Task: estimate the ML-r2SCAN result for Mn₂₁Al₇CuIr₂₈Pt₃ (#62).
Answer: imaginary part of the interband dielectric function at 5 eV 9.0

Q: What does ML-r2SCAN give for Cu₃Ti₂Ga₁₈ intermetallic (#227)?
A: The imaginary part of the interband dielectric function at 5 eV is 6.68.

Q: What does ML-r2SCAN give for the tantalum palladium nitride Ta₂PdN (#63)?
A: The imaginary part of the interband dielectric function at 5 eV is 9.6.

Task: estimate the ML-r2SCAN result for Y4Ga2FeCo9 (P-3m1).
Answer: imaginary part of the interband dielectric function at 5 eV 6.78

Task: estimate the ML-r2SCAN result for LaCr₄Al intermetallic (#65).
Answer: imaginary part of the interband dielectric function at 5 eV 7.90

Q: What does ML-r2SCAN give for CaSc4Ga8 (I4/mmm)?
A: The imaginary part of the interband dielectric function at 5 eV is 9.6.

Q: What does ML-r2SCAN+rVV10 give for Ca2Th2BiSb (P4mm)?
A: The imaginary part of the interband dielectric function at 5 eV is 8.47.

Q: What does ML-r2SCAN give for La₃Rh₄Sn₄ intermetallic (#71)?
A: The imaginary part of the interband dielectric function at 5 eV is 7.92.

Q: What does ML-r2SCAN+rVV10 give for Ra4SiSI2 (P2/m)?
A: The imaginary part of the interband dielectric function at 5 eV is 3.78.

Task: estimate the ML-r2SCAN result for the palladium platinum telluride Pd₄PtTe (#11).
Answer: imaginary part of the interband dielectric function at 5 eV 5.70

Q: What does ML-r2SCAN give for Mn3InGa2Se18 (F-43m)?
A: The imaginary part of the interband dielectric function at 5 eV is 6.32.

Q: What does ML-r2SCAN give for the rhodium cadmium boride Rh₂CdB₂ (#139)?
A: The imaginary part of the interband dielectric function at 5 eV is 8.9.

Q: What does ML-r2SCAN give for CuSePd (#31)?
A: The imaginary part of the interband dielectric function at 5 eV is 5.50.

Task: estimate the ML-r2SCAN result for the magnesium copper germanide Mg₃Cu₄Ge₂ (#12).
Answer: imaginary part of the interband dielectric function at 5 eV 5.78

Task: estimate the ML-r2SCAN result for TiV2 (P63/mmc).
Answer: imaginary part of the interband dielectric function at 5 eV 8.6

Task: estimate the ML-r2SCAN result for Ti3Co3CuIrRu (P4/mmm).
Answer: imaginary part of the interband dielectric function at 5 eV 10.3